Estimates for ideal, clean interfaces

{"compound": "tetragonal InGaSb₂(100) [zincblende (110)] with an orthorhombic Sr₂PdO₃(001) overlayer", "method": "ML-estimated r2SCAN+rVV10", "work of separation per unit area [J m-2]": 0.46}
{"compound": "P6/mmm ThNi2(10-11) on Pm-3m NbRh3(100)", "method": "ML-estimated r2SCAN+rVV10", "work of separation per unit area [J m-2]": 4.15}